ML-r²SCAN+U gives Ce2NI3 (I41/a) a maximum sphere-projected spin moment of 1.0 Bohr magnetons.
ML-r²SCAN+U gives CaMnAl2O6 (P212121) a maximum sphere-projected spin moment of 2.6 Bohr magnetons.
ML-r²SCAN gives AgCrZrS4 (P2/m) a maximum sphere-projected spin moment of 2.8 Bohr magnetons.
ML-r²SCAN+U+rVV10 gives Mg12V8W10O45 (P3221) a maximum sphere-projected spin moment of 1.9 Bohr magnetons.
ML-r²SCAN+U predicts that Ba6Fe11Mo6C3O46 (C2/m) has a maximum sphere-projected spin moment of 3.9 Bohr magnetons.
ML-r²SCAN+U gives BaLa2MoO6 (P21/c) a maximum sphere-projected spin moment of 1.1 Bohr magnetons.
ML-r²SCAN predicts that MnPd8Ga2 (Pm) has a maximum sphere-projected spin moment of 4.2 Bohr magnetons.
ML-r²SCAN gives NbRuAs (Pnma) a maximum sphere-projected spin moment of 0.3 Bohr magnetons.